Machine-learning estimates, not calculations

formula  space group  case  theory  migration barrier [eV]
beryllia  P6<sub>3</sub>mc  diffusion of interstitial As, wurtzite, q = -1  estimated HSE  1.21
aluminium arsenide  F-43m  diffusion of interstitial Te, zinc-blende, q = 0  surrogate r²SCAN  1.14
Ga2O3  C2/m  Si migration by the interstitial mechanism, β-phase, charge +2  estimated r²SCAN  1.09
carborundum  P6<sub>3</sub>mc  In–vacancy pair moving on the Si sublattice, 4H, q = 0  surrogate r²SCAN  5.25
hafnium dioxide  Pca2<sub>1</sub>  N–vacancy pair moving on the O sublattice, polar orthorhombic, q = +1  estimated HSE  1.3
zinc(II) selenide  F-43m  Ge–vacancy pair moving on the Zn sublattice, zinc-blende, q = 0  ML-HSE  1.81
TiO2  P42/mnm  W migration by the interstitial mechanism, rutile, charge +2  ML-predicted HSE  1.93
GaP  F-43m  vanadium migration by the interstitial mechanism, zinc-blende, charge +2  ML-estimated r²SCAN  1.48